Estimated by a model fitted to DFT

[estimated r2SCAN+rVV10] Au (001)/Ti-terminated Ti3AlC2 (0001) (remark: this method has passed no lab check, and failed one on pairs that react): W_sep = 4.34 J m-2
[estimated r2SCAN+rVV10] Ce (001)/B-terminated TaB2 (0001) (remark: this method has passed no lab check, and failed one on pairs that react): W_sep = 4.31 J m-2
[estimated r2SCAN+rVV10] HfTe2 (0001) grown on ScNi2 (110): W_sep = 1.84 J m-2
[estimated r2SCAN+rVV10] Pm-3m BaSnO3(100) on R-3m Bi2Se3(0001): W_sep = 0.35 J m-2
[estimated r2SCAN+rVV10] ZrRu (111) grown on Ta (111): W_sep = 6.62 J m-2
[estimated r2SCAN+rVV10] PtSn2 (110) grown on HfSe2 (0001) (remark: this method failed a lab check: work of separation): W_sep = 0.37 J m-2
[estimated r2SCAN+rVV10] Ta2N (11-2-1) grown on BaO2 (110) (remark: this method failed a lab check: work of separation): W_sep = 2.44 J m-2
[estimated r2SCAN+rVV10] Cmcm CaAg(001) on Pm-3m YB6(110): W_sep = 2.56 J m-2
[estimated r2SCAN+rVV10] Ta5N6 (0001) grown on BeO (10-10) (remark: this method failed a lab check: work of separation): W_sep = 2.03 J m-2
[estimated r2SCAN+rVV10] ZnGa2O4 (100) grown on PbZrO3 (001): W_sep = 1.94 J m-2
[estimated r2SCAN+rVV10] Mo (100) grown on hexagonal ZnS (10-10) [4H polytype] (remark: this method failed a lab check: work of separation): W_sep = 2.21 J m-2
[estimated r2SCAN+rVV10] CoPt (100) grown on AlN (10-10) (remark: this method failed a lab check: work of separation): W_sep = 2.14 J m-2